Estimated by a model fitted to DFT

formula; space group; case; functional; remark; result
OZn; -; C-P pair (C_O–P_O); ML-HSE06; -; binding energy (C_O²⁺ + P_O⁺ ⇌ (C_O-P_O)³⁺, > 0 is attractive) 2.3 eV
alpha-quartz O2Si; -; O-site Se next to interstitial vanadium; ML-estimated HSE06; -; binding energy (neutral defects, > 0 is attractive) 0.65 eV
HfO4Zr; Pc; Ga-Re pair (Ga_Zr–Re_Hf), alloy in an ordered configuration; ML-estimated HSE06; shallow levels aren't counted; (4-/3-) transition level below the conduction band 0.38 eV
HfO2; P21/c; Ag migration by the interstitial mechanism, monoclinic, charge 0; ML-predicted HSE06; -; migration barrier 1.85 eV
4H-CSi; -; Sb-Co pair (Sb_C–Co_i); estimated HSE06; -; binding energy (Sb_C⁺ + Co_i²⁺ ⇌ (Sb_C-Co_i)³⁺, > 0 is attractive) -0.89 eV
zinc-blende GaP; F-43m; vacancy of Ga next to interstitial Cr; surrogate HSE06; shallow levels aren't counted; (2-/-) double acceptor level above the valence band 1.47 eV
cubic O3Sc2; -; Be-Co pair (Be_Sc–Co_i); surrogate HSE06; -; binding energy (Be_Sc⁻ + Co_i⁻ ⇌ (Be_Sc-Co_i)²⁻, > 0 is attractive) 0.78 eV
anatase O2Ti; I41/amd; As diffusing interstitially, 3+ charge state; estimated HSE06; -; migration barrier 1.49 eV